Machine-learning estimates, not calculations

Within ML-predicted HSE06, silicon at an yttrium site paired with a tellurium atom occupying an oxygen site in bixbyite Y2O3 (remark: shallow levels aren't counted) is found to have a thermodynamic charge transition level (+1/-1) from the valence band of 4.65 eV.

Within estimated HSE06, a Na interstitial beside a vacant Si site in α-quartz SiO2 (remark: shallow levels aren't counted) is found to have a (0/-1) level measured from the valence band maximum of 2.73 eV.

Within estimated HSE06, a complex of the Hf-on-Si substitution and an interstitial Mn atom at nearest-neighbour separation in sinoite (Si2N2O) is found to have a binding energy evaluated at the valence band's top of 0.39 eV.

Within surrogate HSE06, a complex of Al at a W site and a Na interstitial in 2H-WSe2 [P63/mmc] is found to have a E_B (neutral) of 1.83 eV.

Hafnium migration by the vacancy mechanism in CdTe [F-43m] (zinc-blende, on Cd's site, paired with a vacancy of Cd, charge 0) was studied in ML-estimated HSE06, where its migration barrier equals 1.42 eV.

Y on the Al site next to interstitial Cl in α-Al2O3 was studied in ML-estimated HSE06, where its defect-pair binding energy for Y_Al(0) + Cl_i(-1) → Y_Al–Cl_i(-1) equals 0.68 eV.

The first-neighbour pair formed by a single N atom replacing O and Li at an interstitial site in zircon (ZrSiO4) was studied in ML-HSE06 (remark: shallow levels aren't counted), where its +6/+5 level below the conduction band minimum equals 5.96 eV.

Vacancy-assisted Br on Si sites (with V_Si) in C54 TiSi2 was studied in ML-predicted r2SCAN, where its migration barrier equals 1.08 eV.

A single N interstitial with a single Ti atom replacing Ga as its nearest neighbour in zinc-blende GaAs was studied in surrogate HSE06, where its binding energy of the complex formed via Ti_Ga(+1) + N_i(0) → Ti_Ga–N_i(+1) equals 0.5 eV.

A complex of Ca on the B site and an extra, interstitial C atom in zinc-blende BAs was studied in surrogate HSE06, where its stabilization energy of the pair in Ca_B(+1) + C_i(0) → Ca_B–C_i(+1) equals 1.41 eV.

Zr migration by the interstitial mechanism in SnO [P4/nmm] (tetragonal, charge +2) was studied in ML-estimated r2SCAN, where its diffusion barrier equals 1.05 eV.

Interstitial As in the +3 charge state in SiC (3C) was studied in estimated HSE06, where its migration barrier equals 3.57 eV.